## ScRh/InAlAs₂ (001) interface
ML-r²SCAN with HSE06 band edges results
remark: this method failed a lab check
n-type Schottky barrier: 0.40 eV

## (21̄1̄3) rhombohedral intermetallic Cr₈Sn surface (No. 148)
ML-r²SCAN results
E_surf: 1.91 J m⁻²